These calculated values have been blurred a little, so none is exact

Calculations on P on Si's site next to Zn on Si's site in diamond cubic Si in Fd-3m with approximate HSE06 yield a binding energy (positive means attraction) for P(Si)• + Zn(Si)′ → (P(Si)-Zn(Si))× of 0.86 eV.
Calculations on the In(Ga)-Li(Ga) associate in wurtzite GaN in No. 186 with approximate HSE06 yield a binding energy (positive means attraction) for In(Ga)× + Li(Ga)• → (In(Ga)-Li(Ga))• of 0.04 eV.
Calculations on the Sr(Hf)-Liᵢ associate in m-HfO₂ with approximate HSE06 (remark: the host may rearrange around Sr_Hf–Li_i(+2); a lower state of Sr_Hf–Li_i(+2) may be missing; the host may rearrange around Sr_Hf(+1)) yield a binding energy (positive means attraction) for Sr(Hf)• + Liᵢ• → (Sr(Hf)-Liᵢ)•• of 0.12 eV.
Calculations on the Al(Si)-B(Si) associate in 4H-CSi with approximate HSE06 yield a binding energy (positive means attraction) for Fermi energy at mid-gap of 0.09 eV.